Estimates for ideal, clean interfaces

We ran surrogate r2SCAN+rVV10 on cubic Sr3SnO(110) grown on rhombohedral NiS(11-20) and found that its work of separation is 1.77 J/m².